Surrogate-model predictions

Formula, Functional, Remark, Interfacial work of separation [J m⁻²]
Ti(101̄0) [P6₃/mmc] with a MoB(001) [I4₁/amd] overlayer, ML-estimated r2SCAN+rVV10, -, 4.99
P63/mmc Co(10-11) on Pm-3m HoHg(111), ML-estimated r2SCAN+rVV10, -, 3.04
SrMg₂N₂(101̄1) [P3̄m1] with a NbB₂(101̄1) [P6/mmm] overlayer, ML-estimated r2SCAN+rVV10, this method failed a lab check: work of separation, 1.22
RuAs₂(101) [Pnnm] with a TiC(100) [Fm3̄m] overlayer, ML-estimated r2SCAN+rVV10, this method failed a lab check: work of separation, 2.69
Ru₄Si₃(001) [Pnma] with a DyH₂(111) [Fm3̄m] overlayer, ML-estimated r2SCAN+rVV10, -, 2.76
ZnO(101̄0) [P6₃mc] with a NiTe₂(0001) [P3̄m1] overlayer, ML-estimated r2SCAN+rVV10, this method failed a lab check: work of separation, 0.62
Zr₂InN(0001) [P6₃/mmc] with a Zr₅Al₃C(0001) [P6₃/mcm] overlayer, ML-estimated r2SCAN+rVV10, -, 3.49
BaTiO₃(100) [Amm2] with a Ru₅Si₃(010) [Pbam] overlayer, ML-estimated r2SCAN+rVV10, this method failed a lab check: work of separation, 1.97
I4/mmm Y2BiO2(001) on P-3m1 ZrSe2(0001), ML-estimated r2SCAN+rVV10, this method failed a lab check: work of separation, 2.11
Ta₂AlC(0001) [P6₃/mmc] with a Sr₂Nb₅O₉(001) [P4/mmm] overlayer, ML-estimated r2SCAN+rVV10, -, 2.15
Cu₃Au(111) coating on B-terminated TiB₂(0001), ML-estimated r2SCAN+rVV10, "this method has passed no lab check, and failed one on pairs that react", 3.63
Pt(111) coating on NbB(010), ML-estimated r2SCAN+rVV10, "this method has passed no lab check, and failed one on pairs that react", 5.46
Bi₂O₂S(110) [Pnnm] with a Bi₄Se₃(0001) [R3̄m] overlayer, ML-estimated r2SCAN+rVV10, this method failed a lab check: work of separation, 0.32
V(110) coating on O-terminated PdCoO₂(0001), ML-estimated r2SCAN+rVV10, "this method has passed no lab check, and failed one on pairs that react", 6.38
InSe(0001) [R3m] with a TlInS₂(0001) [P6₃/mmc] overlayer, ML-estimated r2SCAN+rVV10, -, 0.22
Be(0001) coating on Mo₂C(101), ML-estimated r2SCAN+rVV10, "this method has passed no lab check, and failed one on pairs that react", 3.6